Estimates for ideal, clean interfaces

{"formula": "rhombohedral AlF3 (01-12) with a rhombohedral NiCl2 (0001) overlayer", "xc": "ML-r2SCAN+rVV10", "work of separation [J/m2]": 0.16}
{"formula": "cubic CdO (100) with a cubic PbTe (100) overlayer", "xc": "ML-r2SCAN+rVV10", "work of separation [J/m2]": 0.69}
{"formula": "orthorhombic Ag2SiO3 (001) with a hexagonal Hf (0001) overlayer", "xc": "ML-r2SCAN+rVV10", "remark": "this method failed a lab check: work of separation", "work of separation [J/m2]": 3.99}
{"formula": "orthorhombic YGe3 (001) with a hexagonal YSi2 (11-20) overlayer", "xc": "ML-r2SCAN+rVV10", "work of separation [J/m2]": 1.7}
{"formula": "orthorhombic VB (010) with a tetragonal BaNb4O6 (100) overlayer", "xc": "ML-r2SCAN+rVV10", "work of separation [J/m2]": 6.19}
{"formula": "cubic Ba3SnO (100) with a cubic Nb (100) overlayer", "xc": "ML-r2SCAN+rVV10", "work of separation [J/m2]": 1.82}
{"formula": "tetragonal WSi2 (101) with a hexagonal LiPd (10-11) overlayer", "xc": "ML-r2SCAN+rVV10", "work of separation [J/m2]": 2.85}
{"formula": "P63mc ZnO(10-10) on Fm-3m Rb2S(111)", "xc": "ML-r2SCAN+rVV10", "work of separation [J/m2]": 0.63}
{"formula": "P4/mmm NbRu(111) on Fm-3m KF(100)", "xc": "ML-r2SCAN+rVV10", "remark": "this method failed a lab check: work of separation", "work of separation [J/m2]": 0.93}
{"formula": "Fm-3m Pd(111) on P3121 GaPO4(10-10)", "xc": "ML-r2SCAN+rVV10", "remark": "this method failed a lab check: work of separation", "work of separation [J/m2]": 0.8}
{"formula": "Fm-3m Ca(111) on P6222 NbGe2(10-10)", "xc": "ML-r2SCAN+rVV10", "work of separation [J/m2]": 2.28}
{"formula": "tetragonal Nb5Te4 (100) with a cubic YB6 (110) overlayer", "xc": "ML-r2SCAN+rVV10", "work of separation [J/m2]": 0.59}